hexagonal BaNiO3(11-20) contacted by cubic ThN(111) by ML-r²SCAN+rVV10 with HSE06 band edges (remark: this method failed a lab check) => electron barrier 0.53 eV
Sc-Co-Ti-Sn compound ScCoTi5Sn (#123), (112) surface by ML-RPBE => adsorption energy of H by RPBE -1.07 eV
Y-In compound YIn (#63), (010) surface by ML-RPBE => adsorption energy of CO by RPBE -1.09 eV
interface between Os(0001) and ZrO2(111) (baddeleyite structure) by ML-r²SCAN+rVV10 with HSE06 band edges => electron barrier 1.75 eV
V3Pt/O-terminated diamond(100) interface by ML-DFT-r2SCAN => interface energy -3.35 J/m²
amorphous 84.4ZrO2-15.6Al2O3 (mol%) by ML-r²SCAN+rVV10 (remark: a learned potential made the glass) => density 5.01 g/cm³
rubidium molybdenum telluride (RbMo3Te3) (#176), (0001) surface by ML-DFT-r2SCAN => work function 2.94 eV
interface of Ga0.125In0.875As with In0.125B0.125Ga0.75As0.9375Sb0.0625 on InP(110) by ML-HSE06 with spin–orbit coupling (remark: this method failed a lab check) => electron barrier from the first layer into the second 0.15 eV
amorphous Si45Fe33Y12B10 oxide by ML-r²SCAN+rVV10 (remark: a learned potential made the glass) => formation energy -2.81 eV/atom
copper nickel chloride (Cu3NiCl8) (#2) by ML-r²SCAN+U+rVV10 => hole mass 5.2 m_e
In0.25Al0.75P/Si0.5Ge0.5 on Ge(110) by ML-HSE06 with spin–orbit coupling (remark: this method failed a lab check) => hole barrier from the first layer into the second -1.08 eV
Nb2Ba4TeO12 (#160), Ag_i defect, in the growth regime where the defect forms most readily by ML-r²SCAN with HSE06 band edges (remark: further charges may be stable) => formation energy with Fermi level in mid gap 3.28 eV
Ta3SiS6 (#62), (010) surface by ML-r²SCAN+D4 => work function 5.34 eV
monolayer ZrNCl on AuIn2(111) by ML-r²SCAN+rVV10 with HSE06 band edges (remark: this method failed a lab check) => electron barrier 0.16 eV
barium neodymium ruthenium oxide (Ba2NdRuO6) (#12), (001) surface, from the bulk band edges by ML-DFT-r2SCAN (remark: 4f levels left out) => ionization potential 2.49 eV
MgMnGe2O6 (P-3m1), F on O's site, in the growth that favours it most by ML-r²SCAN with HSE06 band edges (remark: further charges may be stable) => formation energy with Fermi level in mid gap 0.66 eV
InAu3 (P-3), (02-21) surface by ML-r²SCAN+rVV10 => surface energy 0.99 J/m²
Zr-doped Mo at 750 K by ML-DFT-r2SCAN => free energy of segregation to grain boundaries -0.60 eV
Y2Mo3O12 (C2/c) by ML-DFT-r2SCAN => shear modulus 36.0 GPa
RbNpBr6 (C2) by ML-r²SCAN+rVV10 => hole mass 7.8 m_e
amorphous Tm0.6Hf0.4O1.7 on GaN by ML-r²SCAN with hybrid band edges (remark: a learned potential made the glass; this method failed a lab check; 4f levels left out) => electron barrier 1.67 eV
interface of In0.0625Al0.4375Ga0.5As with Al0.125Ga0.875As0.5625Sb0.4375 on In0.36Ga0.64As(001) by ML-HSE06 with spin–orbit coupling (remark: this method failed a lab check) => hole barrier from the first layer into the second -0.51 eV
yttrium gallium oxide (YGaO3) (#148), (0001) surface, from the bulk band edges by ML-DFT-HSE06 => ionization potential 6.65 eV
CdSeCl4 (#82) by ML-DFT-HSE06 => predicted band gap 3.56 eV
neodymium orthoarsenate (NdAsO4) (#88), Be_As defect by an ML model of the study of a defect (r²SCAN+rVV10, against HSE06's band edges) (remark: further charges may be stable) => defect's formation energy in mid-gap, under the growth that favours it 1.77 eV
distrontium silicide (Sr2Si) (#62), (001) surface by ML-DFT-r2SCAN => surface energy 0.62 J/m²
interface of Ga0.1875In0.8125As with Mg0.4375Zn0.5625Se on InP(001) by ML-HSE06 with spin–orbit coupling (remark: this method failed a lab check) => hole barrier from the first layer into the second 1.28 eV
Ga2Zr2TmGe2B (#164) by ML-DFT-r2SCAN => resistivity at 300 K 32.5 μΩ cm
lithium beryllium hafnium selenide (Li2Be2HfSe5) (#12), (10-1) surface by ML-DFT-r2SCAN => ionization potential 5.65 eV
orthorhombic Sc2Se3(001) covered by tetragonal Hf3Ge(100), coincidence cell 2 by ML-r²SCAN+rVV10 (remark: this method failed a lab check) => work of separation 1.92 J/m²
palladium tin phosphide (PdSn4P2) (#162) by ML-r²SCAN+rVV10 => shear modulus 25.9 GPa
Li2Rb2GeO4 (#2) by ML-r²SCANh => formation energy -2.00 eV per atom